Predictions of a model fitted to DFT for known or invented materials:

Ir2TiC (P21/m) was studied in ML-DFT (r2SCAN), where its maximum ρλ over the transport axes equals 32.5 ×10⁻¹⁶ Ω m².